Estimates, from a fitted model

# ML-estimated energy gap [eV]; ML-estimated static dielectric constant ε(0); ML-estimated thermal conductivity λ [W/mK]; ML-estimated enthalpy of formation from the elements [eV/atom]; ML-estimated average atomic volume [Å³ per atom]
Tl₀.₆₈In₀.₀₃₈₄Ga₀.₆₀₁₆Sn₀.₃₅S₂, 2.36, 16.7, 0.64, -0.67, 26
Sn0.99Ni0.01O2, 3.77, 12.5, 80, -1.99, 11.8
Lu0.56Yb0.44AsO4, 4.22, 10.0, 5.7, -2.64, 12.7
Nd₂NiPtO₆, 1.93, 16.1, 3.1, -2.41, 12.0
GaSb₀.₄As₀.₆, 0.80, 14.7, 12, -0.32, 25
RbAlS₂, 4.57, 7.4, 1.7, -1.57, 27
Si₂Sb₂O₇, 4.59, 8.2, 3.2, -2.35, 14.7
SrNdO3, 4.47, 22.5, 2.3, -3.25, 16.0